| compound | symmetry | theory | heat of formation [eV per atom] |
|---|---|---|---|
| In₃P₄Sc | P-4m2 | ML-r2SCAN+rVV10 | -0.53 |
| Ir₃La₆P | P2₁/m | ML-r2SCAN meta-GGA | -0.90 |